Rough figures, taken from calculations and perturbed at random

Within approximate HSE06, the Lu_Hf-Sr_Hf pair in monoclinic HfO2 (remark: the host may rearrange around Lu_Hf–Sr_Hf(+2); the host may rearrange around Sr_Hf(+2)) is found to have a binding energy when E_F lies at the host's own trapped hole's level of 0.49 eV.

The nearest-neighbour configuration of an interstitial F atom and N occupying one C site in 4H-SiC (space group P63mc) was studied in approximate HSE06, where its neutral-state association energy equals 3.91 eV.

In occupying one Ga site directly beside Ti on the Ga sublattice in β-Ga2O3 (space group C2/m) was studied in approximate HSE06, where its association energy for In_Ga(0) + Ti_Ga(0) → In_Ga–Ti_Ga(0) equals -0.28 eV.

Ti on the Al sublattice as a nearest neighbour of the Ge-on-Al substitution in sapphire (Al2O3) was studied in approximate HSE06 (remark: some electrons of Ge_Al–Ti_Al(-3) may be the host's own), where its fixed-charge binding energy (q = -3) equals -0.17 eV.

The 1NN complex of interstitial F with an extra F atom between lattice sites in wurtzite GaN was studied in approximate HSE06 (remark: F_i can rearrange into a lower defect), where its binding energy of the -2 complex equals 0.04 eV.

Zn substituting for Si directly beside a single Zn atom replacing Si in silicon was studied in approximate HSE06, where its defect-pair binding energy for Zn_Si(-1) + Zn_Si(0) → Zn_Si–Zn_Si(-1) equals 1.8 eV.

A nearest-neighbor pair of a vacancy on the N site and C substituting for N in 2H-AlN was studied in approximate HSE06, where its fixed-charge binding energy for C_N(-1) + v_N(0) → C_N–v_N(-1) equals 1 eV.